Machine-learning estimates, not calculations

* monoclinic hafnium dioxide, Lu(Hf)-v(Hf) associate: ML-predicted HSE06 (remark: shallow levels aren't counted) transition level (-3/-5) above Ev 2.39 eV